Properties predicted by machine learning for possibly hypothetical materials

Ti3O (Pm-3m) was studied in ML-r²SCAN, where its ΔE_f equals -1.43 eV atom⁻¹.
Within ML-r2SCAN+rVV10 with HSE06 band edges, the SrCu2O2(100) [I41/amd]/MnTiO3(01-12) [R-3] heterointerface is found to have an E_v(SrCu2O2) - E_v(MnTiO3) of 0.05 eV.
Within ML-r2SCAN+rVV10, Ba2InBiTe5 (Cmc21) is found to have a valence-band hole effective mass of 0.67 mₑ.
RbBa2NaSb2 (P4/n) was studied in ML-HSE06, where its predicted band gap equals 1.51 eV.